# Learned estimates of DFT results for real and hypothetical materials (not simulated directly)

Crystal	Theory	Valence band discontinuity ΔE_v (positive if higher in the film) [eV]
F-43m BAs(110) on I4/mmm Na2HgO2(001), fit 4	ML-r²SCAN+rVV10 with HSE06 band edges	0.00